{"compound": "Sc2SbIrO6", "space_group": "P-1, #2", "system": "at T = 300 K", "method": "ML-r2SCAN", "lattice thermal conductivity [W/(m K)]": 6.4}